Estimated by a model fitted to DFT

At the ML-r2SCAN+rVV10 level, P63/mmc Tb(10-11) on P6/mmm TiB2(0001) shows a work of separation (WoS) of 4.47 J/m2. According to ML-r2SCAN+rVV10, Pm-3m YZn(100) on P63/mmc C(0001) has a work of separation (WoS) of 1.25 J/m2. At the ML-r2SCAN+rVV10 level, R32 Ni3S2(21-31) on Fd-3m YIr2(111) shows a work of separation (WoS) of 2.58 J/m2. According to ML-r2SCAN+rVV10, a tetragonal TaRu(101)/tetragonal WSi2(101) junction has a work of separation (WoS) of 4.39 J/m2. At the ML-r2SCAN+rVV10 level, P4/mmm FeNi(001) on R-3 Pd20Te7(11-20) shows a work of separation (WoS) of 3.04 J/m2. At the ML-r2SCAN+rVV10 level, a hexagonal Pt2Ge(10-11)/cubic Rb2O(110) junction (remark: this method failed a lab check: work of separation) shows a work of separation (WoS) of 1.47 J/m2. According to ML-r2SCAN+rVV10, a tetragonal Pd4Se(001)/hexagonal Nb5N6(10-10) junction has a work of separation (WoS) of 3.65 J/m2. At the ML-r2SCAN+rVV10 level, Pm-3n Nb3Au(110) on Fm-3m Th(100) shows a work of separation (WoS) of 3.31 J/m2. At the ML-r2SCAN+rVV10 level, an orthorhombic CaMnO3(010)/orthorhombic SrGd2O4(001) junction shows a work of separation (WoS) of 1.63 J/m2. At the ML-r2SCAN+rVV10 level, Fm-3m Cu(110) on Pnma NdGaO3(001) (remark: this method failed a lab check: work of separation) shows a work of separation (WoS) of 1.37 J/m2. At the ML-r2SCAN+rVV10 level, a tetragonal AgAlSe2(101)/hexagonal InGaO3(11-20) junction shows a work of separation (WoS) of 1.48 J/m2. According to ML-r2SCAN+rVV10, a cubic Ca(111)/tetragonal YPO4(100) junction (remark: this method failed a lab check: work of separation) has a work of separation (WoS) of 1.12 J/m2.